body-centered cubic Ra(110) on a tetragonal InGaAs2(100) [zincblende (110)] substrate by ML-r2SCAN+rVV10 (remark: this method failed a lab check) => work of separation W_sep 1.3 J/m2
zircon-type TaBO4(110) on an orthorhombic SrH2(100) substrate by ML-r2SCAN+rVV10 (remark: this method failed a lab check) => work of separation W_sep 1.6 J/m2
cubic YMg(100) on a hexagonal SrP(10-10) substrate by ML-r2SCAN+rVV10 (remark: this method failed a lab check) => work of separation W_sep 1.7 J/m2
P-4m2 InGaSb2(100) [zincblende (110)] on F-43m InAs(110) by ML-r2SCAN+rVV10 (remark: this method failed a lab check) => work of separation W_sep 1.2 J/m2
tetragonal SrMoO4(001) on a cubic IrP3(100) substrate by ML-r2SCAN+rVV10 (remark: this method failed a lab check) => work of separation W_sep 0.6 J/m2
tetragonal Nb3Si2(110) on a body-centered cubic W(111) substrate by ML-r2SCAN+rVV10 (remark: this method failed a lab check) => work of separation W_sep 5.2 J/m2
hexagonal YGa2(10-11) on a cuprite Cu2O(110) substrate by ML-r2SCAN+rVV10 (remark: this method failed a lab check) => work of separation W_sep 2.3 J/m2
MAX-phase V2GaC(0001) on a tetragonal TiAl3(001) substrate by ML-r2SCAN+rVV10 (remark: this method failed a lab check) => work of separation W_sep 4.7 J/m2
P63/mmc K3Bi(10-10) on P3121 Te(10-10) by ML-r2SCAN+rVV10 (remark: this method failed a lab check) => work of separation W_sep 0.6 J/m2
3C-Ag(111) on an orthorhombic Te2SO7(010) substrate by ML-r2SCAN+rVV10 (remark: this method failed a lab check) => work of separation W_sep 0.2 J/m2
tetragonal CoSn2(110) on a tetragonal SnO2(100) substrate by ML-r2SCAN+rVV10 (remark: this method failed a lab check) => work of separation W_sep 1.1 J/m2
orthorhombic V2B3(010) on a trigonal CaCd2P2(0001) substrate by ML-r2SCAN+rVV10 (remark: this method failed a lab check) => work of separation W_sep 2.3 J/m2
tetragonal NbAs(101) on a rhombohedral RbLaO2(10-14) substrate, coincidence cell 2 by ML-r2SCAN+rVV10 (remark: this method failed a lab check) => work of separation W_sep 1.1 J/m2
tetragonal FePt(001) on a hexagonal SrCuAs(0001) substrate by ML-r2SCAN+rVV10 (remark: this method failed a lab check) => work of separation W_sep 1.6 J/m2
hexagonal WC(11-20) on a monoclinic As2Te3(201) substrate by ML-r2SCAN+rVV10 (remark: this method failed a lab check) => work of separation W_sep 2.0 J/m2
cubic TiN(100) on a 3C-Ag(111) substrate by ML-r2SCAN+rVV10 (remark: this method failed a lab check) => work of separation W_sep 1.3 J/m2